At the ML-r2SCAN level, the (11-1) facet of SrNbSi2O7 [C2] shows an E_vac − E_VBM of 3.87 eV. At the ML-r²SCAN+rVV10 level, the (010) surface of SrAcScTaGa4O12 [Pc] shows an E_vac − E_VBM of 4.05 eV. According to ML-r2SCAN, the (11-20) facet of LaHBr2 [R3m] has an E_vac − E_VBM of 6.47 eV. At the ML-r2SCAN level, the (0001) facet of ordered CaTe0.75S0.25 [R3m] shows an E_vac − E_VBM of 5.14 eV. According to ML-r²SCAN+U, the (01-1) facet of Y3Mn2Sb3O14 [P-1] has an E_vac − E_VBM of 4.98 eV. According to ML-r²SCAN+rVV10, the (010) facet of K3AsO4 [Pmn21] has an E_vac − E_VBM of 4.19 eV. According to ML-r2SCAN, the (01-12) facet of SrV2O6 [P-3] has an E_vac − E_VBM of 7.56 eV. According to ML-r2SCAN, the (110) facet of Ag24Sb7AsS32 [Cm] has an E_vac − E_VBM of 5.63 eV. According to ML-r2SCAN, the (116) facet of Ca2PdO3 [P42/mmc] has an E_vac − E_VBM of 3.89 eV. According to ML-r2SCAN, the (110) surface of BiIn2O3ClF2 [Pbcm] has an E_vac − E_VBM of 7.37 eV. At the ML-r²SCAN+rVV10 level, the (010) facet of Ca3AlAs3 [Cmce] shows an E_vac − E_VBM of 3.58 eV. At the ML-r²SCAN+rVV10 level, the (001) facet of Na2MgSiSe4 [C2/c] shows an E_vac − E_VBM of 5.15 eV. At the ML-r²SCAN+rVV10 level, the (211) facet of ordered Ge0.125Si0.875 [I-42m] shows an E_vac − E_VBM of 5.12 eV. At the ML-r2SCAN level, the (101) surface of Ba3Si2P4 [C2/c] shows an E_vac − E_VBM of 3.28 eV. According to ML-r²SCAN+rVV10, the (001) facet of K5InSe4 [P21/m] has an E_vac − E_VBM of 3.63 eV. According to ML-r2SCAN, the (001) surface of BaSnGe [Pnma] has an E_vac − E_VBM of 3.23 eV. At the ML-r2SCAN level, the (001) facet of SrCa2MnPHF4 [P4/nmm] shows an E_vac − E_VBM of 3.02 eV. At the ML-r2SCAN level, the (100) surface of CuHgMn2O6 [C2/m] shows an E_vac − E_VBM of 6.00 eV. According to ML-r2SCAN, the (111) facet of TlAg2RhF8 [P2/m] has an E_vac − E_VBM of 6.73 eV. At the ML-r2SCAN level, the (010) surface of Li2ZnSi2O6 [C2/c] shows an E_vac − E_VBM of 6.76 eV. According to ML-r2SCAN, the (110) surface of ThSiTe2SeS [P1] has an E_vac − E_VBM of 5.69 eV. According to ML-r²SCAN+rVV10, the (011) facet of LiGaI4 [P21/c] has an E_vac − E_VBM of 6.63 eV. At the ML-r²SCAN+rVV10 level, the (0001) facet of Cd2TeI2 [R-3m] shows an E_vac − E_VBM of 5.98 eV. At the ML-r2SCAN level, the (001) facet of Na5AgF6 [C2/m] shows an E_vac − E_VBM of 4.82 eV. At the ML-r²SCAN+U level, the (0001) facet of RaSrFe4O8 [P-31m] shows an E_vac − E_VBM of 3.61 eV. According to ML-r2SCAN, the (102) facet of KNa2VO4 [I-42m] has an E_vac − E_VBM of 4.87 eV. According to ML-r2SCAN, the (01-12) facet of LiAgSc2O4 [P-3m1] has an E_vac − E_VBM of 5.21 eV. At the ML-r2SCAN level, the (010) facet of K3CaHAs2O8 [C2/m] shows an E_vac − E_VBM of 5.40 eV. At the ML-r2SCAN level, the (100) surface of Ti9PbO20 [C2/m] shows an E_vac − E_VBM of 7.59 eV. At the ML-r²SCAN+rVV10 level, the (100) facet of ScSI [Pca21] shows an E_vac − E_VBM of 6.41 eV. At the ML-r2SCAN level, the (0001) facet of K2Te [P63/mmc] shows an E_vac − E_VBM of 2.98 eV. According to ML-r2SCAN, the (0001) facet of CoSc2F9 [P-3m1] has an E_vac − E_VBM of 9.47 eV.